Estimates from a network trained on simulations for materials that may not exist (not calculations):

Zr2Mn3C4 (No. 12) / ML-r2SCAN / resistivity at 300 K: 71 μΩ cm
Rh (111) contact to 1L WSSe (S side down) / ML-r²SCAN+rVV10 with HSE06 band edges (remark: this method failed a lab check) / electron barrier: 0.8 eV
Rb2PdSe2 (No. 71) / ML-r²SCAN+rVV10 / shear modulus: 17 GPa
ErScNi (No. 141) / ML-r2SCAN / shear modulus: 22 GPa
Sc4Ti4WRu6Ir (No. 225), neutral V_Ru defect, Ru-rich conditions / ML-r2SCAN / formation energy: 2.2 eV
Co (0001) coating on MgO (001) / ML-r²SCAN+rVV10 with HSE06 band edges / electron barrier: 3.6 eV
junction between InAs and Zn0.25Cd0.125Mg0.625Se on GaSb(001) / ML-HSE06+SOC (remark: this method failed a lab check) / hole barrier from the first layer into the second: 1.2 eV
amorphous B76Ag24 oxide / ML-r²SCAN+rVV10 (remark: a learned potential made the glass) / Young's modulus: 45 GPa
amorphous Mg73Zr27 oxide / ML-r2SCAN (remark: a learned potential made the glass) / static dielectric constant: 15
Mg3Al14O24 (P-3m1), Al on Mg's site / ML-DD-RSH-CAM (remark: further charges may be stable) / transition level above valence band (+1/0): 8.2 eV
MgTa4Os5 (P4/mmm) / ML-r2SCAN / plasma frequency: 3.8 eV
rhombohedral CaCN2 (01-12)/orthorhombic MoO3 (100) interface / ML-r²SCAN+rVV10 with HSE06 band edges / valence offset (film less substrate): 2.7 eV